Surrogate-model predictions

cubic Li2Te(110) with a tetragonal CdZnTe2(100) [zincblende (110)] overlayer by ML-r²SCAN+rVV10 -> work of separation 0.76 J/m²